Neural-network predictions for real and hypothetical materials:

NbPt2 on ZnTe(110) | ML-r2SCAN | interface energy 1.22 J/m²
fcc copper, dilute Mg impurity | ML-r2SCAN | heat of solution from its element 0.07 eV
KNaLiYBr₆ in P2₁/c | ML-r2SCAN+rVV10 | electron effective mass 6.6 m_e
amorphous Si81Ba14Al5 oxynitride with 43% N | ML-r2SCAN+rVV10 (remark: a learned potential made the glass) | Young's modulus 109 GPa
Zn₄C₆O₁₂Te in I-43m | ML-r2SCAN | hole mass 7.1 m_e
Y3RuAl3 in C2/m | ML-r2SCAN | predicted band gap 0.00 eV
wurtzite-derived Zn₃WN₄, point defect Ti_W | an ML model of the study of a defect (r2SCAN, against HSE06's band edges) (remark: further charges may be stable) | defect's formation energy in mid-gap, under the growth that favours it 2.43 eV
LiY₂AlB₈ (111) surface in Amm2 | ML-PBEsol | surface energy 2.15 J/m2
Sn(O₂)₂ (10-1) surface in P2₁/c, from the bulk band edges | ML-HSE06 | ionization potential 9.06 eV
SrO (strontium oxide) in Fm-3m, point defect Rh_O | ML-r2SCAN with HSE06 band edges (remark: further charges may be stable) | transition level above valence band (0/-1) 3.14 eV
Na4Ca2TiP4 in Cc | ML-r2SCAN | electron effective mass 2.17 m_e
In₀.₇₅Ga₀.₂₅As/ZnS₀.₃₇₅Se₀.₆₂₅ heterojunction grown on InP(001) | ML-HSE06+SOC (remark: this method failed a lab check) | electron barrier from the first layer into the second 0.71 eV
bcc molybdenum, dilute Ga impurity | ML-r2SCAN | heat of solution from its element -0.22 eV
amorphous Si70N19H11 at 2.060 g/cm³ | ML-r2SCAN+rVV10 (remark: a learned potential made the glass) | Young's modulus 93 GPa
TaNb₂Te₆ (010) surface in Cm | ML-r2SCAN+rVV10 | work function 4.87 eV
ML α-In₂Se₃ (octahedral indium down) contacted by tungsten (100) | ML-r2SCAN+rVV10 | unrelaxed work of separation 5.52 J/m²
YCuLaSe₃ in Cmcm | ML-r2SCAN | predicted band gap 0.00 eV
Ti in P63/mmc, dilute Ga solute | ML-r2SCAN | heat of solution from its element -1.15 eV
Cs₂RbSbF₆ in R-3m | ML-r2SCAN+U | formation energy -2.81 eV/atom
BaSr3Ga2Sb2O12 in P-1 | ML-r2SCAN+rVV10 | formation energy -2.54 eV/atom
KH₃Br₂Cl₂F₁₆ in P3m1 | ML-r2SCAN | hole mass 16.0 m_e
PbSnO3/PbZr0.25Sn0.75O3 on KTaO3(001) | an ML model of a dielectric-dependent hybrid+SOC (remark: this method failed a lab check) | hole barrier from the first layer into the second -0.06 eV
monolayer WSSe (S side down) on NiSi2(110) | ML-r2SCAN+rVV10 with HSE06 band edges (remark: this method failed a lab check) | electron barrier 0.87 eV
Ge₃SP₂ in C2/m | ML-r2SCAN+D4 | shear modulus 20.3 GPa
Ba₃MoN₄ in C2/c | ML-r2SCAN | static dielectric constant 16.9
ML palladium diselenide contacted by Ti₂CCl₂ | ML-r2SCAN+rVV10 with HSE06 band edges (remark: this method failed a lab check) | electron barrier 1.02 eV
BaIF₃ (11-22) surface in P-6m2 | ML-r2SCAN | surface energy 0.26 J/m2
ruthenium aluminide (110) on rutile-structured germanium dioxide (100) | ML-r2SCAN+rVV10 with HSE06 band edges | electron barrier 0.20 eV
CrSiF₆ (001) surface in P-1 | ML-r2SCAN+U | surface energy 0.30 J/m2
Ba₈Hf₃Sb₄O₂₄ in I4/mmm, point defect Hᵢ | an ML model of the study of a defect (r2SCAN, against HSE06's band edges) (remark: further charges may be stable) | defect's formation energy in mid-gap, under the growth that favours it 0.77 eV
Co₃Mn₂Te₄ (101) surface in P4₂/m | ML-r2SCAN | work function 4.59 eV
film of Rh₂Sn on c-BN (110) | ML-r2SCAN with HSE06 band edges (remark: this method failed a lab check) | electron barrier 2.86 eV